Surrogate-model predictions

| crystal | symmetry | case | functional | remark | result |
|---|---|---|---|---|---|
| SiC | - | O_Si–V_Si complex carrying total charge -2, 3C | surrogate r2SCAN | - | migration barrier 5.77 eV |
| wurtzite GaN | - | Ba on Ga's site next to C on N's site | surrogate HSE06 | - | binding energy for Ba_Ga(0) + C_N(0) → Ba_Ga–C_N(0) 1.04 eV |
| diamond-cubic Ge | Fd-3m | In_Ge-Ni_i complex | ML-estimated HSE06 | - | E_B (neutral) 0.39 eV |
| α-Al2O3 | - | Mg at a site normally held by Al paired with substitutional Li on the Al site at nearest-neighbour distance | estimated HSE06 | - | binding energy of the complex formed via Li_Al(+1) + Mg_Al(+1) → Li_Al–Mg_Al(+2) 0.56 eV |
| polar orthorhombic HfO2 | - | 1NN complex of a single H interstitial with a single Fe interstitial | surrogate HSE06 | - | binding energy of the -1 complex 0.34 eV |
| Hf0.5Zr0.5O2 in hafnia's polar orthorhombic form, with Hf and Zr in alternate (001) planes | - | complex of substitutional Sc on the Hf sublattice and Se in place of one O atom | surrogate HSE06 | - | complex binding energy with E_F at the host's own trapped hole's level 1.72 eV |
| α-quartz SiO2 | - | O at a Si site beside substitutional C on the Si sublattice | surrogate HSE06 | shallow levels aren't counted | +1/0 level, VBM-referenced 2.27 eV |
| diamond cubic Si | Fd-3m | As occupying one Si site and Cr at an interstitial site side by side | ML-HSE06 | - | binding energy at E_F = mid-gap -0.41 eV |